Surrogate-model predictions (not simulated directly).

Within ML-DFT (r2SCAN), tetragonal HgZn4Te5 (I-4m2, No. 119) (temperature: 300) is found to have an isotope-pure κph at room temperature, averaged over directions (BTE, r2SCAN) of 2.73 W/mK.

Within ML-DFT (r2SCAN), monoclinic Cs2Cd2InAlTe6 (C2/c, No. 15) (temperature: 300) is found to have an isotope-pure κph at room temperature, averaged over directions (BTE, r2SCAN) of 0.249 W/mK.

Within ML-DFT (r2SCAN), orthorhombic KBaSr3In3F24 (Pmm2, No. 25) (at 300 K) is found to have a lattice contribution to thermal conductivity in the isotopically pure limit of 0.84 W/mK.

Within ML-r²SCAN+U, cubic YVF6 (Fm-3m, No. 225) (at 300 K) is found to have a lattice contribution to thermal conductivity in the isotopically pure limit of 4.0 W/mK.

monoclinic HfSc3Ti2GaB2O15 (Pm, No. 6) (at 300 K) was studied in ML-DFT (r2SCAN), where its lattice contribution to thermal conductivity in the isotopically pure limit equals 5.4 W/mK.

hexagonal InScO3 (P6_3/mmc, No. 194) was studied in ML-DFT (r2SCAN), where its isotope-pure κph at room temperature, averaged over directions (BTE, r2SCAN) equals 16.3 W/mK.

trigonal LiScBeP2 (P3m1, No. 156) (temperature: 300) was studied in ML-DFT (r2SCAN), where its isotope-pure κph at room temperature, averaged over directions (BTE, r2SCAN) equals 9.8 W/mK.

Within ML-DFT (r2SCAN), monoclinic KBiTiO4 (P2_1/c, No. 14) is found to have an isotope-pure κph at room temperature, averaged over directions (BTE, r2SCAN) of 1.47 W/mK.

Within ML-DFT (r2SCAN), hexagonal BaPbSi3O9 (P-6c2, No. 188) (at 300 K) is found to have a lattice contribution to thermal conductivity in the isotopically pure limit of 2.68 W/mK.

orthorhombic Dy2TeSe2 (Pnma, No. 62) was studied in ML-r²SCAN+D4, where its isotope-pure κph at room temperature, averaged over directions (BTE, r2SCAN) equals 1.74 W/mK.

triclinic C14H8Cl2 (P-1, No. 2) (temperature: 300) was studied in ML-r²SCAN+rVV10, where its isotope-pure κph at room temperature, averaged over directions (BTE, r2SCAN) equals 2.05 W/mK.

orthorhombic Na2NiSi2O6 (Fdd2, No. 43) (at 300 K) was studied in ML-DFT (r2SCAN), where its lattice contribution to thermal conductivity in the isotopically pure limit equals 2.50 W/mK.

Within ML-DFT (r2SCAN), monoclinic SrSnO2 (P2_1/m, No. 11) (at 300 K) is found to have a lattice contribution to thermal conductivity in the isotopically pure limit of 4.7 W/mK.

Within ML-r²SCAN+rVV10, BaHg2Sb2 (Pnma) (at 300 K) is found to have a lattice contribution to thermal conductivity in the isotopically pure limit of 0.43 W/mK.

Within ML-r²SCAN+rVV10, orthorhombic Cs2MnSe2 (Pccm, No. 49) (at 300 K) is found to have a lattice contribution to thermal conductivity in the isotopically pure limit of 0.65 W/mK.

Within ML-r²SCAN+U, rhombohedral SrNi(WO4)2 (R-3, No. 148) (at 300 K) is found to have a lattice contribution to thermal conductivity in the isotopically pure limit of 1.31 W/mK.

monoclinic cesium dititanate (C2/m, No. 12) was studied in ML-DFT (r2SCAN), where its isotope-pure κph at room temperature, averaged over directions (BTE, r2SCAN) equals 2.05 W/mK.

monoclinic MgV2Cl6 (C2/m, No. 12) (at 300 K) was studied in ML-r²SCAN+U+rVV10, where its lattice contribution to thermal conductivity in the isotopically pure limit equals 5.7 W/mK.

orthorhombic CsCuFe2Se4 (Ccc2, No. 37) was studied in ML-DFT (r2SCAN), where its isotope-pure κph at room temperature, averaged over directions (BTE, r2SCAN) equals 0.95 W/mK.

rhombohedral C18H6Mg3O12 (R-3, No. 148) was studied in ML-r²SCAN+rVV10, where its isotope-pure κph at room temperature, averaged over directions (BTE, r2SCAN) equals 5.8 W/mK.

Within ML-DFT (r2SCAN), orthorhombic Ra3Ge2B6O16 (Cmc2_1, No. 36) (at 300 K) is found to have a lattice contribution to thermal conductivity in the isotopically pure limit of 2.00 W/mK.

Within ML-DFT (r2SCAN), C2H7N7 (P-4m2) (at 300 K) is found to have a lattice contribution to thermal conductivity in the isotopically pure limit of 3.3 W/mK.

monoclinic MgSnAsP (Cc, No. 9) (temperature: 300) was studied in ML-r²SCAN+rVV10, where its isotope-pure κph at room temperature, averaged over directions (BTE, r2SCAN) equals 14.1 W/mK.

monoclinic RaSr2Cr2S6 (Cm, No. 8) was studied in ML-r²SCAN+rVV10, where its isotope-pure κph at room temperature, averaged over directions (BTE, r2SCAN) equals 1.69 W/mK.